Properties predicted by machine learning for real and hypothetical materials:

| crystal | space group | functional | result |
|---|---|---|---|
| V(110)/wurtzite-structured BeO(10$\bar{1}$0) interface | - | ML-r2SCAN+rVV10 | interfacial separation 2.14 Å |
| La$_2$CoZnTi | #123 | ML-r2SCAN meta-GGA | r.m.s. Fermi speed 3.42 ×10⁵ m/s |